Neural-network predictions for real and hypothetical materials (not calculations).

With ML-r²SCAN, we obtain for Ru6AcP4 (No. 59) an E_f of -0.8 eV atom⁻¹.